A fitted model's guesses for materials that may not exist.

- Ag2CdPbSe2S2 (P21), (100) surface: an ML model of the study of adsorption in HSE06 (starting from r²SCAN's structures) adsorption energy of H by HSE06 0.3 eV